Surrogate-model predictions

When a pair made of interstitial oxygen and a sodium dopant on a silicon site in alpha-quartz O₂Si is calculated with estimated HSE06 (remark: shallow levels aren't counted), the (3-/4-) thermodynamic transition level above the valence band edge is 6.67 eV.
When a pair made of interstitial carbon and a magnesium dopant on an aluminum site in theta-Al₂O₃ is calculated with estimated HSE06 (remark: shallow levels aren't counted), the (0/-) thermodynamic transition level above the valence band edge is 3.76 eV.